Q: What does ML-r2SCAN give for ScGa5 in Immm?
A: The unscreened plasma frequency is 6.1 eV.

Q: What does ML-r2SCAN give for ZrNb<sub>4</sub>Ga<sub>2</sub>Ru<sub>2</sub> in I2<sub>1</sub>2<sub>1</sub>2<sub>1</sub>?
A: The unscreened plasma frequency is 3.1 eV.

Q: What does ML-r2SCAN give for LaH<sub>2</sub>Ta<sub>2</sub> in I4/mmm?
A: The unscreened plasma frequency is 4.4 eV.

Q: What does ML-r2SCAN give for In<sub>2</sub>NbPd<sub>3</sub> in P4/mmm?
A: The unscreened plasma frequency is 5.6 eV.

Q: What does ML-r²SCAN+rVV10, from the Fermi surface give for PtNb<sub>4</sub>Te<sub>4</sub> in Pbam?
A: The average plasma frequency is 1.6 eV.

Task: estimate the ML-r2SCAN result for Y<sub>2</sub>FeCo<sub>3</sub>Ni<sub>8</sub> in R3m.
Answer: unscreened plasma frequency 2.9 eV

Task: estimate the ML-r2SCAN result for TiBiSb in Fmmm.
Answer: unscreened plasma frequency 2.4 eV

Q: What does ML-r2SCAN give for Ba<sub>2</sub>Ga<sub>3</sub>Ge<sub>5</sub> in Ibam?
A: The unscreened plasma frequency is 4.6 eV.

Task: estimate the ML-r2SCAN result for NaNi3In6 in P21/m.
Answer: unscreened plasma frequency 4.0 eV

Q: What does ML-r2SCAN give for Hf2Ti3N4 in P-3m1?
A: The unscreened plasma frequency is 3.6 eV.

Q: What does ML-r2SCAN give for Pd2AlSb8 in P42nm?
A: The unscreened plasma frequency is 3.5 eV.

Q: What does ML-r2SCAN give for Hf<sub>2</sub>NbB<sub>6</sub> in P6/mmm?
A: The unscreened plasma frequency is 6.5 eV.

Q: What does ML-r²SCAN+rVV10 give for W<sub>2</sub>MoTe<sub>4</sub>S<sub>2</sub> in P3m1?
A: The unscreened plasma frequency is 0.5 eV.

Task: estimate the ML-r2SCAN result for Sr<sub>2</sub>InGe<sub>2</sub> in P4/mbm.
Answer: unscreened plasma frequency 3.3 eV

Task: estimate the ML-r2SCAN result for Mg<sub>2</sub>AlIr<sub>2</sub>PdO<sub>10</sub> in I4/mmm.
Answer: unscreened plasma frequency 1.5 eV

Task: estimate the ML-r2SCAN result for MgCo<sub>2</sub>GeAs in I4mm.
Answer: unscreened plasma frequency 3.8 eV

Q: What does ML-r2SCAN give for Ca<sub>3</sub>Pd<sub>8</sub>Ga in R3m?
A: The unscreened plasma frequency is 3.3 eV.

Q: What does ML-r2SCAN give for Mg<sub>5</sub>Sc<sub>2</sub>CuPdPt<sub>6</sub> in P6/mmm?
A: The unscreened plasma frequency is 4.4 eV.

Task: estimate the ML-r2SCAN result for Mn2Si in Immm.
Answer: unscreened plasma frequency 3.1 eV

Q: What does ML-r2SCAN give for Y<sub>3</sub>Ir<sub>7</sub>Ge<sub>2</sub> in Cmmm?
A: The unscreened plasma frequency is 2.9 eV.

Q: What does ML-r2SCAN give for Sr<sub>2</sub>Y<sub>3</sub>Co<sub>3</sub>Ge<sub>15</sub>N<sub>2</sub> in R3m?
A: The unscreened plasma frequency is 1.8 eV.

Task: estimate the ML-r2SCAN result for Mg2Pd3Rh6Au6 in Pmmm.
Answer: unscreened plasma frequency 4.0 eV

Task: estimate the ML-r2SCAN result for CaMg<sub>4</sub>Cu<sub>2</sub> in Cmmm.
Answer: unscreened plasma frequency 6.5 eV

Task: estimate the ML-r2SCAN result for Ge7IrPt2W6 in R3m.
Answer: unscreened plasma frequency 2.7 eV

Task: estimate the ML-r2SCAN result for SrNiIr<sub>2</sub>Ga<sub>4</sub> in R-3m.
Answer: unscreened plasma frequency 4.4 eV

Q: What does ML-r2SCAN give for Ca<sub>2</sub>PdSi<sub>3</sub> in I4<sub>1</sub>/a?
A: The unscreened plasma frequency is 2.7 eV.

Q: What does ML-r2SCAN give for Pr<sub>6</sub>Y<sub>2</sub>ZrAl in P-3m1?
A: The unscreened plasma frequency is 2.5 eV.

Q: What does ML-r2SCAN give for Zn<sub>2</sub>In<sub>3</sub> in P6<sub>3</sub>/mmc?
A: The unscreened plasma frequency is 7.4 eV.

Q: What does ML-r2SCAN give for ZrAgMoGa in P4mm?
A: The unscreened plasma frequency is 4.1 eV.

Q: What does ML-r2SCAN give for Pd2FeSn6 in Amm2?
A: The unscreened plasma frequency is 3.4 eV.

Task: estimate the ML-r2SCAN result for CrNi2Pt3Rh4Au in C2/m.
Answer: unscreened plasma frequency 4.1 eV

Task: estimate the ML-r2SCAN result for CuIr<sub>5</sub>S<sub>8</sub> in F-43m.
Answer: unscreened plasma frequency 1.9 eV